Q: What does ML-r²SCAN give for tetragonal FeCa30AlO32 (#123)?
A: The electron effective mass is 1.69 m_0.

Q: What does ML-r²SCAN+rVV10 give for orthorhombic Ba2MgCl6 (#59)?
A: The electron effective mass is 0.84 m_0.

Task: estimate the ML-r²SCAN+rVV10 result for triclinic Mn(C3H6O)2(SCCl)2 (#2).
Answer: electron effective mass 7.6 m_0

Task: estimate the ML-r²SCAN result for FrK2HoF10 (Pm).
Answer: electron effective mass 15.1 m_0

Q: What does ML-r²SCAN+rVV10 give for tetragonal Rb2InNiS4 (#82)?
A: The electron effective mass is 5.6 m_0.

Task: estimate the ML-r²SCAN result for orthorhombic La3MoS6 (#58).
Answer: electron effective mass 0.63 m_0

Q: What does ML-r²SCAN give for tetragonal Cs2BiH (#107)?
A: The electron effective mass is 0.30 m_0.

Q: What does ML-r²SCAN+rVV10 give for rhombohedral Na2PdBr6 (#148)?
A: The electron effective mass is 2.18 m_0.

Q: What does ML-r²SCAN+rVV10 give for monoclinic C11H13N2O5PZn (#4)?
A: The electron effective mass is 7.1 m_0.

Q: What does ML-r²SCAN give for Rb28Li5Rh10O36 (Ibca)?
A: The electron effective mass is 15.9 m_0.

Task: estimate the ML-r²SCAN+rVV10 result for monoclinic C7H5ClO3 (#14).
Answer: electron effective mass 5.4 m_0

Q: What does ML-r²SCAN+rVV10 give for monoclinic CsTlHgCl4 (#11)?
A: The electron effective mass is 0.98 m_0.

Q: What does ML-r²SCAN give for RbRuF4 (P21/c)?
A: The electron effective mass is 29 m_0.

Q: What does ML-r²SCAN+rVV10 give for orthorhombic CsTbMgTe3 (#63)?
A: The electron effective mass is 0.58 m_0.

Task: estimate the ML-r²SCAN result for monoclinic BaMoO4 (#15).
Answer: electron effective mass 2.73 m_0

Q: What does ML-r²SCAN+rVV10 give for tetragonal Sr8AgAs5 (#82)?
A: The electron effective mass is 2.9 m_0.

Q: What does ML-r²SCAN give for orthorhombic Am2Ti3O8Cl2 (#60)?
A: The electron effective mass is 12.1 m_0.

Q: What does ML-r²SCAN+rVV10 give for orthorhombic CsAuS (#63)?
A: The electron effective mass is 0.46 m_0.

Q: What does ML-r²SCAN+U give for Sr4Ca8V3Cr3Cl24 (P213)?
A: The electron effective mass is 13.4 m_0.

Q: What does ML-r²SCAN give for rhombohedral ordered CdSe0.8S0.2 (#160)?
A: The electron effective mass is 0.114 m_0.

Task: estimate the ML-r²SCAN result for orthorhombic SrCaAgF5 (#63).
Answer: electron effective mass 0.66 m_0

Task: estimate the ML-r²SCAN+rVV10 result for AgAl3As2Te2 (R3m).
Answer: electron effective mass 0.36 m_0

Q: What does ML-r²SCAN give for rhombohedral VInAgBiS6 (#146)?
A: The electron effective mass is 2.18 m_0.

Task: estimate the ML-r²SCAN+rVV10 result for triclinic AgCuCdSiTeSe3 (#1).
Answer: electron effective mass 0.135 m_0

Task: estimate the ML-r²SCAN result for triclinic MgBe7Ge8Sb16 (#1).
Answer: electron effective mass 0.32 m_0

Task: estimate the ML-r²SCAN+rVV10 result for monoclinic C19H13BrO3S (#4).
Answer: electron effective mass 7.8 m_0

Task: estimate the ML-r²SCAN+rVV10 result for rhombohedral K6BaBr8 (#148).
Answer: electron effective mass 0.42 m_0

Task: estimate the ML-r²SCAN+rVV10 result for orthorhombic Sr4IBr3O2 (#25).
Answer: electron effective mass 0.41 m_0

Q: What does ML-r²SCAN+U+rVV10 give for In3CrCl6 (R-3c)?
A: The electron effective mass is 4.1 m_0.

Q: What does ML-r²SCAN+rVV10 give for monoclinic Ba3Nb2Au6F34 (#15)?
A: The electron effective mass is 13.8 m_0.

Task: estimate the ML-r²SCAN result for orthorhombic Ag2GaHfO3N (#31).
Answer: electron effective mass 0.39 m_0

Task: estimate the ML-r²SCAN+U result for triclinic V3Sc(AsO4)6 (#1).
Answer: electron effective mass 12.5 m_0